Estimates, from a fitted model

For each compound: ML-estimated linear thermal expansion coefficient [×10⁻⁶ K⁻¹]; ML-estimated enthalpy of formation [eV atom⁻¹]
Li24Si136 | 6.4, -0.07
BaRb4C2SO10 | 30, -2.1
SmAuTe2 | 13, -1.0
BaTb2O4 | 11, -3.6
Au6Mg5 | 20, -0.51
Cu0.1AgCo0.9O2.058 | 7.5, -0.9
Zn3B2(SiO4)3 | 6.0, -2.7
CaHoCu4 | 17, -0.20
monoclinic PdMo2O7 [No. 14] | 13, -1.7
Mn2CO4 | 12, -1.9
Cu5As2O10 | 9, -1.1
Ti2InO0.76N0.24 | 11, -1.4
Li0.98Fe0.18Co0.82O2 | 13, -1.8
Cu0.92Sb0.08 | 17, 0.00
K2SF6 | 38, -2.3
Ga1.002Zn0.0003Fe0.0027HO2 | 10, -1.8